Machine-learning estimates, not calculations

| formula | symmetry | system | theory | remark | result |
|---|---|---|---|---|---|
| BN (boron nitride) | F-43m, cubic | interstitial Co diffusion, zinc-blende, singly positive | ML-HSE | - | migration barrier 1.79 eV |
| diamond cubic silicon | - | O-Cr pair (O_i–Cr_i) | ML-estimated HSE | - | binding energy Eb (neutral pair from neutral constituents, positive = bound) 0.55 eV |
| wurtzite GaN | P63mc | In on Ga's site next to Zr on Ga's site | ML-predicted HSE | - | binding energy Eb (Fermi level in the middle of the gap, positive = bound) 0.02 eV |
| tetragonal stannous oxide | - | Te-As pair (TeO–AsO) | estimated HSE | shallow levels aren't counted | transition level ε(1+/0) measured from the VBM 0.21 eV |